{"formula": "a-ZrO2-SiO2-Y2O3-TiO2 (30.7 mol% SiO2, 5.8 mol% Y2O3 and 5.3 mol% TiO2, balance ZrO2)", "xc": "ML-r2SCAN with HSE06's shift", "remark": "a learned potential made the glass; this method failed a lab check", "predicted E_Tauc [eV]": 4.87}
{"formula": "Pd", "sg": "Fm-3m", "case": "Ga as a dilute alloying solute", "xc": "ML-r2SCAN meta-GGA", "solution energy E_sol (elemental solute reference) [eV]": -2.02}
{"formula": "PdBrF5", "sg": "P-1", "xc": "ML-PBE0", "low-frequency dielectric constant": 5.73}
{"formula": "F4 Rb1 Sb1(010) surface", "sg": "Pbam", "case": "from the bulk band edges", "xc": "ML-HSE06 hybrid DFT", "ionization potential (IP) [eV]": 7.37}
{"formula": "Ba2 Ca1 Pt3 Tl6", "sg": "C2/m", "xc": "ML-r2SCAN meta-GGA", "formation enthalpy [eV atom⁻¹]": -0.54}
{"formula": "a-S84Ge12As4", "xc": "ML-r2SCAN+D3", "remark": "a learned potential made the glass", "ΔEf [eV atom⁻¹]": -0.07}
{"formula": "Ca6 Ge1 Hf1 Nb1 O14 Sr2", "sg": "I-4", "xc": "ML-r2SCAN meta-GGA", "electron band mass [m0]": 2.57}
{"formula": "Pm-3m CsBr(110) on P63/mmc SrCuAs(10-10)", "xc": "ML-r2SCAN+rVV10 with HSE06 band edges", "Ev(CsBr) - Ev(SrCuAs) [eV]": -4.23}
{"formula": "CrHf/amorphous ZrO2", "xc": "ML-r2SCAN meta-GGA", "remark": "a learned potential made the glass", "work of separation with slabs frozen at the interface geometry [J m-2]": 4.09}
{"formula": "In0.8125Ga0.1875As/AlAs0.1875Sb0.8125 on GaAs(001)", "xc": "ML-HSE06 + SOC", "remark": "this method failed a lab check", "Ec(AlAs0.1875Sb0.8125) - Ec(In0.8125Ga0.1875As) [eV]": 0.57}
{"formula": "N2 O3 Ti4", "sg": "P4/mmm", "xc": "ML-r2SCAN meta-GGA", "incompressibility [GPa]": 245}
{"formula": "amorphous Co82Y10B8", "xc": "ML-r2SCAN meta-GGA", "remark": "a learned potential made the glass; the modulus is about 15% above a fully relaxed glass's", "E-modulus [GPa]": 124}